Within ML-r2SCAN, an YB2 contact on diamond(111) is found to have an interface energy per unit area of 3.0 J/m2.

a NbSi2 contact on AlSb(001) was studied in ML-r2SCAN, where its interface energy per unit area equals 1.6 J/m2.

a Ni3Sn4 contact on InAlAs2(001) was studied in ML-r2SCAN, where its interface energy per unit area equals 0.9 J/m2.

ScSe on InP(001) was studied in ML-r2SCAN, where its interface energy per unit area equals -0.1 J/m2.

a Ni5Ga3 contact on BeTe(001) was studied in ML-r2SCAN, where its interface energy per unit area equals 1.2 J/m2.

Within ML-r2SCAN, an YRh contact on BP(110) is found to have an interface energy per unit area of 0.5 J/m2.

Within ML-r2SCAN, TiPt8 on AlAs(001) is found to have an interface energy per unit area of -0.4 J/m2.

Within ML-r2SCAN, a PtTe contact on BP(001) is found to have an interface energy per unit area of 0.6 J/m2.

a NbZn3 contact on CdSe(10-10) was studied in ML-r2SCAN, where its interface energy per unit area equals 0.8 J/m2.

Within ML-r2SCAN, TaPt3 on H-terminated diamond(110) is found to have an interface energy per unit area of 1.1 J/m2.

Within ML-r2SCAN, a VPt3 contact on AlSb(001) is found to have an interface energy per unit area of -0.6 J/m2.

PdSn on AlN(000-1) was studied in ML-r2SCAN, where its interface energy per unit area equals 2.2 J/m2.

a Rh2Si contact on CdSe(000-1) was studied in ML-r2SCAN, where its interface energy per unit area equals 1.2 J/m2.

Within ML-r2SCAN, ScB2 on GaP(001) is found to have an interface energy per unit area of 0.7 J/m2.

Within ML-r2SCAN, a Ni2In contact on diamond(100) is found to have an interface energy per unit area of 3.7 J/m2.

a WN contact on GaAs(100) was studied in ML-r2SCAN, where its interface energy per unit area equals -0.9 J/m2.